Within ML-r²SCAN, the (1 0 -1) facet of sodium lanthanum cerium selenide (Na2LaCeSe4) (P2/m, no. 10) is found to have an ionisation energy of 3.72 eV.
Within ML-r²SCAN+rVV10, the (1 0 -2) facet of rubidium ruthenium oxide (Rb2RuO4) (P21/c, no. 14) is found to have an ionisation energy of 3.62 eV.
glaserite-type Rb3NaRu2O8(0001) was studied in ML-r²SCAN, where its ionisation energy equals 3.68 eV.
Within ML-r²SCAN+rVV10, NaSr3SbO6(01-12) (R-3c, no. 167) is found to have an ionisation energy of 3.52 eV.